These calculated values have been blurred a little, so none is exact

compound, case, theory, remark, result
silicon, complex of tin at a silicon site and an iron interstitial, approximate HSE06, -, +1/0 thermodynamic level below the CBM 0.62 eV
low quartz (SiO2), "extra, interstitial fluorine atom beside magnesium at a silicon site", approximate HSE06, Mg_Si–F_i(+2) can rearrange into a lower defect; the host may rearrange around Mg_Si–F_i(+2); Mg_Si–F_i(+1) can rearrange into a lower defect; the host may rearrange around Mg_Si–F_i(+1); Mg_Si–F_i can rearrange into a lower defect, transition level below conduction band (+2/+1) 7.03 eV